Estimates from a network trained on simulations for real and hypothetical materials (not simulated directly)

ML-r2SCAN+rVV10 with HSE06 band edges predicts that monolayer zirconium disulfide supported on rhodium(111) (remark: this method failed a lab check) has a φ$_{Bn}$ of 0.64 eV.
ML-r2SCAN with hybrid band edges gives amorphous Ti0.6Ga0.4O1.8 on monolayer MoS2 (remark: a learned potential made the glass; this method failed a lab check) a conduction-band offset (Ti$_{0.6}$Ga$_{0.4}$O$_{1.8}$ minus MoS$_{2}$) of 0.86 eV.
ML-r2SCAN+rVV10 with HSE06 band edges gives R-3m LiPb(11-20) on P-3m1 MgCl2(0001) (remark: this method failed a lab check) a φ$_{Bn}$ of 1.45 eV.
ML-r2SCAN predicts that monoclinic CaLa$_{4}$Ru$_{2}$ (P2$_{1}$/m) has an ω$_{p}$ of 1.82 eV.
ML-r2SCAN predicts that a crystalline zirconium gate on a-Al$_{2}$O$_{3}$ (remark: a learned potential made the glass; this method failed a lab check) has a WF_eff of 3.63 eV.
ML-r2SCAN with HSE06 band edges gives ZrZn$_{2}$ deposited on AlGaSb$_{2}$(001) (remark: this method failed a lab check) a φ$_{Bn}$ of 0.45 eV.
ML-HSE06 predicts that monoclinic Ag$_{3}$ZrF$_{7}$(001) surface (Cm) (from the bulk band edges) has an E$_{vac}$ − E$_{VBM}$ of 7.79 eV.
ML-r2SCAN+rVV10 predicts that InMgGa2 (F-43m) has an estimated band gap E$_{g}$ of 0.00 eV.
ML-r2SCAN predicts that hexagonal Zr$_{6}$AgTe$_{2}$ (P$\bar{6}$2m) has a compression modulus of 113 GPa.
ML-r2SCAN gives amorphous Si48Al34P18 oxide (remark: a learned potential made the glass) a static relative permittivity of 4.58.
ML-r2SCAN gives RbNbS3 (Amm2) (remark: without LO-TO splitting) an ω$_{max}$(Γ) of 433 cm⁻¹.
ML-HSE06 gives monoclinic K$_{2}$Rb$_{2}$Cu$_{2}$O$_{3}$ (C2) a high-frequency dielectric constant ε$_{∞}$ of 2.96.
ML-HSE06 gives an aluminum atom occupying a beryllium lattice site in tetragonal MgBeCd$_{2}$Se$_{4}$ (I$\bar{4}$2m) (remark: further charges may be stable) a (0/1+) CTL above the VBM of 2.55 eV.
ML-HSE06 predicts that a nitrogen atom occupying a selenium lattice site in monoclinic ZrV$_{2}$Se$_{4}$ (Cm) (remark: further charges may be stable) has a (1−/0) CTL above the VBM of 0.12 eV.
ML-r2SCAN+rVV10 gives C11H12FClAs2O2 (P-1) a m$_{e}$* of 5.1 m_0.
ML-r2SCAN gives hexagonal Ba$_{5}$GeN$_{2}$(10$\bar{1}$0) surface (P$\bar{6}$2c) a r²SCAN ΔE$_{ads}$(H) of -0.73 eV.
ML-r2SCAN+U predicts that trigonal Ni$_{4}$MnRe$_{4}$As$_{2}$TeO$_{28}$(0001) surface (P312) (from the bulk band edges) has an E$_{vac}$ − E$_{VBM}$ of 8.59 eV.
ML-r2SCAN gives an Ir$_{3}$Al gate on a-SiO$_{2}$ (remark: a learned potential made the glass; this method failed a lab check) a WF_eff of 4.62 eV.
ML-r2SCAN with HSE06's shift predicts that a-Ta$_{20.9}$Si$_{13.4}$O$_{39.5}$N$_{26.3}$ (remark: a learned potential made the glass; this method failed a lab check) has an estimated Tauc bandgap E$_{g}$ of 3.46 eV.
ML-r2SCAN+rVV10 predicts that a-Ti-La-Ge-O (cation ratio Ti:La:Ge = 47:33:20) (remark: a learned potential made the glass) has a density (d) of 4.92 g/cm3.
ML-r2SCAN+rVV10 gives a P6$_{3}$/mmc Zr$_{2}$InN(0001)/F$\bar{4}$3m beryllium sulfide (110) junction (remark: this method failed a lab check) a work of separation W$_{sep}$ of 2.00 J m⁻².
an ML model of the study of adsorption in HSE06 (starting from r2SCAN's structures) predicts that hexagonal LaAlSn(10$\bar{1}$4) surface (P6$_{3}$/mmc) has a HSE06 adsorption energy of H of -0.64 eV.
ML-r2SCAN with HSE06 band edges predicts that Ta$_{3}$Sn deposited on InGaAs$_{2}$(001) (remark: this method failed a lab check) has a φ$_{Bn}$ of -0.01 eV.
ML-r2SCAN gives cubic LiSc$_{2}$Ge(100) surface (Fm$\bar{3}$m) a surface formation energy of 1.03 J m⁻².
ML-r2SCAN+rVV10 predicts that a-Hf-Ta-Zn-Si-O (cation ratio Hf:Ta:Zn:Si = 65:17:14:4) (remark: a learned potential made the glass) has a tensile modulus of 131 GPa.
ML-r2SCAN gives rhombohedral YSbO$_{3}$ (R3c) a mean linear CTE at 300 K of 4.8 ×10⁻⁶ K⁻¹.
ML-r2SCAN gives hexagonal FeAl$_{6}$Si$_{2}$(10$\bar{1}$0) surface (P$\bar{6}$2m) a workfunction of 4.19 eV.
ML-r2SCAN+rVV10 with HSE06 band edges predicts that Fd-3m LuIr2(111) on P4/nmm SrHCl(001) (remark: this method failed a lab check) has a φ$_{Bn}$ of 1.52 eV.
ML-r2SCAN+rVV10 gives P4/nmm LiOH(001) on F-43m ZnSe(100) (remark: this method failed a lab check) a work of separation W$_{sep}$ of 0.43 J m⁻².
ML-r2SCAN predicts that monoclinic V$_{2}$Ge$_{3}$ (C2/m) has a shear modulus G of 84 GPa.
ML-HSE06 gives rhombohedral YCuFeO$_{4}$(0001) surface (R32) (from the bulk band edges) an E$_{vac}$ − E$_{VBM}$ of 6.00 eV.
ML-r2SCAN predicts that amorphous As46Sr39La15 oxide (remark: a learned potential made the glass) has a formation energy per atom of -2.71 eV atom⁻¹.